Estimated by a model fitted to DFT

A complex of tin on the carbon site and zinc on the carbon site in C (Fd-3m) was studied in ML-predicted HSE06, where its binding energy with pair and constituents neutral equals 3.9 eV.
Within estimated HSE06, Pd migration by the interstitial mechanism in Cu2O (Pn-3m) (cuprite, charge +1) is found to have a migration enthalpy of 0.54 eV.
The Fe_Hf-Na_i complex in baddeleyite-type HfO2 was studied in estimated HSE06 (remark: shallow levels aren't counted), where its transition level above valence band (+2/+1) equals 0.41 eV.
Within surrogate r2SCAN, the Mo_Al-V_Al pair in the -2 charge state in AlN (wurtzite) is found to have an energy barrier for diffusion (excluding formation) of 2.97 eV.
Within ML-predicted HSE06, the 0 state of the interstitial Pt atom in bixbyite Sc2O3 is found to have a migration barrier of 1.49 eV.
Within surrogate HSE06, a nearest-neighbor pair of a Sn_Ge substitution and a Mn_Ge substitution in diamond-cubic Ge (Fd-3m) (remark: shallow levels aren't counted) is found to have a 0/-1 thermodynamic level (from VBM) of 0.62 eV.
Within ML-predicted r2SCAN, Br_Ir bound to a nearest-neighbour Ir vacancy in Ir (fcc) is found to have a diffusion barrier of 1.98 eV.
Vacancy-mediated Ga_Be (V_Be partner) [-1] in BeO (wurtzite) was studied in surrogate r2SCAN, where its rate-limiting migration barrier equals 2.03 eV.
The nearest-neighbour configuration of the Al-on-B substitution and N substituting for As in zinc-blende BAs was studied in estimated HSE06 (remark: shallow levels aren't counted), where its ε(0/-1) referenced to the valence band edge equals 1.64 eV.
Ag on C's site next to As on Si's site in 4H-SiC was studied in estimated HSE06, where its binding energy of the complex formed via Ag_C(-1) + As_Si(+1) → Ag_C–As_Si(0) equals 1.33 eV.
A complex of a single Ga vacancy and an interstitial O atom at nearest-neighbour separation in crystalline InGaZnO4, with Ga and Zn ordered in rows was studied in surrogate HSE06, where its binding energy with pair and constituents neutral equals 1.54 eV.
Substitutional germanium on the silicon sublattice next to substitutional phosphorus on the germanium sublattice in SiGe, ordered as zinc blende (the real alloy is random) was studied in ML-HSE06 (remark: shallow levels aren't counted), where its transition level above valence band (+1/0) equals 0.94 eV.
Within ML-HSE06, a complex of Mo at a Ga site and an extra, interstitial O atom in beta-Ga2O3 (C2/m) is found to have a charge-conserving binding energy for Mo_Ga(0) + O_i(0) → Mo_Ga–O_i(0) of 1.49 eV.
Within estimated HSE06, the F_O-Na_Zr pair in monoclinic ZrO2 is found to have a E_B (neutral) of 5.76 eV.
The Lu_Si-V_Si pair in alpha-quartz SiO2 was studied in ML-HSE06, where its binding energy for all-neutral constituents equals 3.47 eV.
Pd replacing a Si atom next to a Fe_i interstitial in diamond cubic Si was studied in ML-predicted HSE06, where its fixed-charge binding energy (q = 0) equals 0.98 eV.